Estimates for ideal, clean interfaces

Calculations on Lu(10-11) on top of ThSiO4(100) with ML-r2SCAN+rVV10 (remark: this method failed a lab check: work of separation) yield a work of separation W_sep of 1.9 J/m^2.

Calculations on I4/mmm VNi3(001) on P42/mnm IrO2(110) with ML-r2SCAN+rVV10 yield a work of separation W_sep of 4.54 J/m^2.

With ML-r2SCAN+rVV10, we obtain for NbB(010) on top of CoGa(110) a work of separation W_sep of 4.12 J/m^2.

With ML-r2SCAN+rVV10, we obtain for Zr3O(0001) on top of NiMnSb(111) a work of separation W_sep of 3.36 J/m^2.

With ML-r2SCAN+rVV10, we obtain for V3Sn(100) on top of LaNi2(110) a work of separation W_sep of 3.19 J/m^2.

Calculations on AlAs(111)B on top of Nd2O2S(0001) with ML-r2SCAN+rVV10 yield a work of separation W_sep of 1.39 J/m^2.

Calculations on HfIr3(111) on top of Si2N2O(100) with ML-r2SCAN+rVV10 (remark: this method failed a lab check: work of separation) yield a work of separation W_sep of 3.41 J/m^2.

With ML-r2SCAN+rVV10, we obtain for I4/mmm TiH2(112) on Fm-3m Ag(111) a work of separation W_sep of 1.64 J/m^2.

With ML-r2SCAN+rVV10, we obtain for Fm-3m Al(110) on Fd-3m Si(111) (remark: this method failed a lab check: work of separation) a work of separation W_sep of 2.15 J/m^2.

With ML-r2SCAN+rVV10, we obtain for Pd20Te7(11-20) on top of ZrS(001) a work of separation W_sep of 1.03 J/m^2.

With ML-r2SCAN+rVV10, we obtain for I4/mmm NbPd3(101) on Fm-3m Ar(100) (remark: this method failed a lab check: work of separation) a work of separation W_sep of 0.29 J/m^2.

With ML-r2SCAN+rVV10, we obtain for ZrGe(010) on top of Ta3Al2C(100) a work of separation W_sep of 3.18 J/m^2.

Calculations on HgIn(01-12) on top of Mo2GaC(10-10) with ML-r2SCAN+rVV10 yield a work of separation W_sep of 1.51 J/m^2.

With ML-r2SCAN+rVV10, we obtain for Co(0001) on Nb2C(0001) (anti-CdI2 structure) (remark: this method has passed no lab check, and failed one on pairs that react) a work of separation W_sep of 5.18 J/m^2.

Calculations on P42/mnm RuO2(101) on Fd-3m LaRh2(110) with ML-r2SCAN+rVV10 yield a work of separation W_sep of 3.04 J/m^2.

Calculations on AlB2-type YSi2(10-11) on top of Hf(10-11) with ML-r2SCAN+rVV10 yield a work of separation W_sep of 3.12 J/m^2.

With ML-r2SCAN+rVV10, we obtain for CsS(011) on top of BaAgSb(0001) a work of separation W_sep of 0.61 J/m^2.

Calculations on NbIr(110) on top of Li2Te(111) with ML-r2SCAN+rVV10 (remark: this method failed a lab check: work of separation) yield a work of separation W_sep of 1.21 J/m^2.

With ML-r2SCAN+rVV10, we obtain for a Bi(0001)/RhSi(001) (FeSi type) stack (remark: this method has passed no lab check, and failed one on pairs that react) a work of separation W_sep of 0.97 J/m^2.

Calculations on LaOF(100) on top of Ge3N4(10-10) with ML-r2SCAN+rVV10 yield a work of separation W_sep of 1.99 J/m^2.

With ML-r2SCAN+rVV10, we obtain for TiO(201) on top of Co2MnSi(110) a work of separation W_sep of 2.89 J/m^2.

Calculations on Pnma IrGe(011) on Pm-3m PdCu3(100) with ML-r2SCAN+rVV10 yield a work of separation W_sep of 2.91 J/m^2.

Calculations on R32 Ni3S2(01-12) on Pm-3m SrTl(110) with ML-r2SCAN+rVV10 yield a work of separation W_sep of 2.2 J/m^2.

With ML-r2SCAN+rVV10, we obtain for Fd-3m HfW2(110) on P21/m HfSe3(001) (remark: this method failed a lab check: work of separation) a work of separation W_sep of 2.68 J/m^2.

With ML-r2SCAN+rVV10, we obtain for BaWO4(101) on top of Al4C3(0001) a work of separation W_sep of 0.59 J/m^2.

Calculations on fcc Co(110) on top of HoHg(110) with ML-r2SCAN+rVV10 yield a work of separation W_sep of 3.05 J/m^2.

Calculations on I-43m Li3NbO4(110) on I-42d CuInSe2(110) with ML-r2SCAN+rVV10 yield a work of separation W_sep of 0.66 J/m^2.

With ML-r2SCAN+rVV10, we obtain for R3m InSe(0001) on C2/c SrAl4O7(110) a work of separation W_sep of 0.42 J/m^2.

With ML-r2SCAN+rVV10, we obtain for P4132 Nb3Al2C(110) on Pm-3m Ni3Si(100) a work of separation W_sep of 4.64 J/m^2.

Calculations on Pnma Cr3C2(001) on Pm-3m HoTl(100) with ML-r2SCAN+rVV10 yield a work of separation W_sep of 3.7 J/m^2.

Calculations on RuO2(100) on top of CaMg2N2(10-11) with ML-r2SCAN+rVV10 (remark: this method failed a lab check: work of separation) yield a work of separation W_sep of 1.21 J/m^2.

Calculations on Mo2GaC(0001) on top of VRh3(111) with ML-r2SCAN+rVV10 yield a work of separation W_sep of 5.46 J/m^2.